Approximate values from a learned model for real and hypothetical materials:

Calculations on Bi substituting for Ge in Ag2BaGeSe4 (I222) with ML-HSE06 (remark: further charges may be stable) yield an acceptor level (0/1−) above Ev of 0.08 eV.

With ML-r2SCAN+rVV10 with HSE06 band edges, we obtain for monolayer phosphorene on TaSe2 (remark: this method failed a lab check) an n-type SBH of 1.33 eV.

Calculations on Li2InCrO4 (Imm2) with ML-r2SCAN yield an E_f of -2.17 eV per atom.

Calculations on 1L-MoSSe (S side down) on an Al (111) electrode with ML-r2SCAN+rVV10 yield an energy per unit area to separate the interface into unrelaxed slabs of 0.47 J/m2.

Calculations on amorphous SiO2/HfO2 with a mixed-oxide dipole layer (75% Mo, 25% Tc) with ML-r2SCAN (remark: a learned potential made the glass; this method failed a lab check; the HfO2 is largely crystalline) yield a gate threshold voltage shift of -0.227 V.

Calculations on PdLi2P2O7 (Imma) with ML-r2SCAN yield a r2SCAN high-frequency relative permittivity of 2.87.

With ML-r2SCAN, we obtain for Pt2FeIn8Mg (R3) a modulus of rigidity (G) of 27.3 GPa.

Calculations on the (130) surface of Ba2BiAlSe5 (Cmc21) (from the bulk band edges) with ML-HSE06 yield an ionization potential of 5.38 eV.

With ML-r2SCAN, we obtain for TiNi2Ga/ZnSe (001) an interfacial energy per unit area (γ_int) of 0.51 J/m2.

With ML-r2SCAN, we obtain for BeHgS2 (Pmn21) an isotope-pure κph at room temperature, averaged over directions (BTE, r2SCAN) of 2.01 W/m-K.

With ML-r2SCAN+rVV10, we obtain for LuLi3At6 (C2) an electron effective mass of 0.92 m₀.

With ML-HSE06, we obtain for In5Sr9O24 (P-1) a predicted energy band gap of 1.60 eV.